Surrogate-model predictions

* P-421c Pd4Se(100) on Pbam Ca2SnO4(010): ML-predicted r²SCAN+rVV10 (remark: this method failed a lab check: work of separation) work of separation 1.71 J m⁻²
* GaP (110) grown on YCrO3 (100): ML-predicted r²SCAN+rVV10 work of separation 1.62 J m⁻²
* CaCN2 (01-12) grown on ErNiSb (110): ML-predicted r²SCAN+rVV10 work of separation 0.83 J m⁻²
* Pm-3n V3Sb(111) on P21/m V2O5(001): ML-predicted r²SCAN+rVV10 (remark: this method failed a lab check: work of separation) work of separation 4.27 J m⁻²
* Fm-3m TaC(100) on P63/mmc Re(10-10): ML-predicted r²SCAN+rVV10 work of separation 3.64 J m⁻²
* Ta2Si (211) grown on Hf3Si2 (100): ML-predicted r²SCAN+rVV10 work of separation 3.81 J m⁻²
* TaS2 (0001) grown on AgGaS2 (101): ML-predicted r²SCAN+rVV10 (remark: this method failed a lab check: work of separation) work of separation 0.39 J m⁻²
* P63mc AlN(10-10) on P-3m1 La2O2S(01-11): ML-predicted r²SCAN+rVV10 work of separation 1.23 J m⁻²
* CuAl2 (101) grown on SmSF (001): ML-predicted r²SCAN+rVV10 (remark: this method failed a lab check: work of separation) work of separation 1.04 J m⁻²
* monoclinic MoO2 (010) grown on KMgF3 (100): ML-predicted r²SCAN+rVV10 (remark: this method failed a lab check: work of separation) work of separation 0.44 J m⁻²
* SrHg (100) grown on hexagonal Co (0001): ML-predicted r²SCAN+rVV10 work of separation 2.27 J m⁻²
* Pm-3n W(111) on P42/mnm Ti2N(110): ML-predicted r²SCAN+rVV10 work of separation 5.36 J m⁻²
* Au (100) grown on TaP (001): ML-predicted r²SCAN+rVV10 work of separation 3.84 J m⁻²
* FeB (210) grown on NaInS2 (10-14): ML-predicted r²SCAN+rVV10 (remark: this method failed a lab check: work of separation) work of separation 0.94 J m⁻²
* TaSb2 (001) grown on ZrTe (11-20): ML-predicted r²SCAN+rVV10 work of separation 2.08 J m⁻²
* Fe3O4 (100) grown on BiS2 (10-1): ML-predicted r²SCAN+rVV10 (remark: this method failed a lab check: work of separation) work of separation 1.07 J m⁻²
* NbB (001) grown on Na (100): ML-predicted r²SCAN+rVV10 work of separation 1.15 J m⁻²
* Pnnm RuAs2(101) on Fm-3m PbSe(100): ML-predicted r²SCAN+rVV10 work of separation 1.13 J m⁻²
* Au (001)/MnP-type NiGe (210): ML-predicted r²SCAN+rVV10 (remark: this method has passed no lab check, and failed one on pairs that react) work of separation 2.21 J m⁻²
* YOF (0001) grown on hexagonal MoS2 (0001): ML-predicted r²SCAN+rVV10 work of separation 0.25 J m⁻²
* RuAl (100) grown on PdSi (101): ML-predicted r²SCAN+rVV10 work of separation 4.52 J m⁻²
* Fm-3m Co2FeAl(111) on P21/m PbTi3O7(100): ML-predicted r²SCAN+rVV10 (remark: this method failed a lab check: work of separation) work of separation 1.31 J m⁻²
* ScNi2 (110) grown on Co2MnGe (110): ML-predicted r²SCAN+rVV10 work of separation 4.08 J m⁻²
* WC (10-10) grown on Pd (100): ML-predicted r²SCAN+rVV10 work of separation 4.29 J m⁻²